Machine-learning estimates (not simulated directly)

With ML-HSE, we obtain for Er substituting for Sr (Er_Sr) in Sr3Ga2O6 (I4/mmm, tetragonal) (remark: further charges may be stable; 4f levels left out) a (1+/0) donor level above the valence band of 2.89 eV.
With ML-HSE, we obtain for LiTiVO4 (P43, tetragonal) an estimated band-gap energy of 2.52 eV.
Calculations on a-La2O3-SiO2-Nb2O5 (41.3 mol% SiO2 and 14.3 mol% Nb2O5, balance La2O3) with ML-r2SCAN+rVV10 (remark: a learned potential made the glass) yield a mass per unit volume of 5.24 g cm⁻³.
Calculations on Mg2TiGeO6 (P-1, triclinic) with ML-r²SCAN (remark: without LO-TO splitting) yield an ω_max(Γ) of 813 1/cm.
Calculations on a Cu2ZnSiTe4 (001)/Na2HgO2 (001) junction with ML-r2SCAN+rVV10 with HSE06 band edges yield a hole barrier from Cu2ZnSiTe4 into Na2HgO2 of 1.44 eV.
Calculations on KInThCl6 (P-6, hexagonal) with ML-r2SCAN+rVV10 yield a me* of 14.6 mₑ.
With ML-r2SCAN with HSE06's shift, we obtain for amorphous Al83Na17 oxide (remark: a learned potential made the glass; this method failed a lab check) an estimated Tauc gap of 5.30 eV.
With ML-r²SCAN, we obtain for CsLi6IrO6 (R-3m, rhombohedral) an estimated band-gap energy of 0.34 eV.
Calculations on Zr substituting for Cd (Zr_Cd) in CdInPSe (R3m, rhombohedral) with ML-r2SCAN+rVV10 with HSE06 band edges (remark: further charges may be stable) yield a (1+/0) donor level above the valence band of 1.31 eV.
With ML-r²SCAN, we obtain for Zr3Hf on amorphous SiO2 (remark: a learned potential made the glass; this method failed a lab check) a Φm,eff of 3.68 eV.
With ML-r²SCAN, we obtain for Na4Li4ZnCu3Sn4 (F-43m) an estimated band-gap energy of 0.00 eV.
With ML-r2SCAN+rVV10 with HSE06 band edges, we obtain for Rh substituting for Sn (Rh_Sn) in HfSnS3 (Pnma, orthorhombic) (defect formation energy minimized over growth conditions) (remark: further charges may be stable) an energy of defect formation with the Fermi level at the gap centre of 1.55 eV.